Machine-learning estimates for known or invented materials.

crystal; space group; functional; remark; result
amorphous Ge13Te41Se46; -; ML-r2SCAN+rVV10; a learned potential made the glass; mass density 4.91 g/cm³
Ag2 Hg1 Se3 Si1 Te1; R-3m; ML-HSE06+SOC; -; mh* 0.58 m_0
In0.6875Al0.1875Ga0.125As/AlAs0.0625Sb0.9375 on InAs(001); -; ML-HSE06+SOC; this method failed a lab check; conduction band offset (AlAs0.0625Sb0.9375 relative to In0.6875Al0.1875Ga0.125As) 1.13 eV
Al4 Ir3 Mn1; Im-3m; ML-DFT-r2SCAN; -; plasma energy ħω_p 4.28 eV
amorphous Si0.81Ba0.19Ox; -; ML-r2SCAN+rVV10; a learned potential made the glass; mass density 3.01 g/cm³
P6/mmm LaZn5(0001) on Fd-3m HfMo2(100); -; ML-r2SCAN+rVV10; this method failed a lab check; separation work 4.08 J/m²
Th(CN2)2; Fddd; ML-DFT-r2SCAN; without LO-TO splitting; highest-frequency Γ mode without LO–TO splitting 1972 cm-1
C22H36CoV6O10S4; P-1; ML-r2SCAN+rVV10; -; predicted bandgap energy 0.86 eV